Approximate values from a learned model for materials that may not exist

With ML-DFT-r2SCAN, we obtain for the (211) surface of InCu2Sb3Pt4 (P-43m) a work function of 4.65 eV. Calculations on a (101̄2)-oriented surface of BTi₃N₂ (P6₃/mmc, hexagonal) with ML-DFT-r2SCAN yield a work function of 3.38 eV. With ML-DFT-r2SCAN, we obtain for a (112̄0)-oriented surface of Fe₆AlGe (R3̄m, rhombohedral) a work function of 4.68 eV. With ML-DFT-r2SCAN, we obtain for a (0 0 1)-oriented surface of Sr₃Ag₃Zn (C2/m, monoclinic) a work function of 2.67 eV.